Surrogate-model predictions

Within surrogate hybrid DFT (HSE06), the complex formed by a Ba-on-Hf substitution and interstitial vanadium in monoclinic hafnium oxide (remark: shallow levels aren't counted) is found to have a transition level above valence band (+1/0) of 3.05 eV.